ErBa2O3F (P4/nmm, #129), (001) facet; ML-r2SCAN; E_surf 0.39 J/m^2
NbPd3Se4 (P-43m); ML-r2SCAN+rVV10; estimated bandgap energy 0.00 eV
Pt6Cu4ZnY5 (P42/mmc, #131); ML-r2SCAN; bulk elastic modulus 122 GPa
V(110) on Y2Si2O7(110) (thortveitite structure); ML-r2SCAN+rVV10 with HSE06 band edges; n-type SBH 1.69 eV
SrNd2O4 (Cmce), (112) surface; ML-r2SCAN; E_surf 0.93 J/m^2
RuNbTa6 (I4/mmm, #139); ML-r2SCAN; enthalpy of formation -0.16 eV per atom
Nb11CaN12 (R32, #155), (11-20) facet; ML-r2SCAN; E_surf 2.41 J/m^2
PdCs2Si5Se4S8 (I4/mcm, #140), Cl_{S}; an ML model of the study of a defect (r2SCAN, against HSE06's band edges) (remark: further charges may be stable); defect formation energy at mid-gap under the most favorable growth conditions 1.49 eV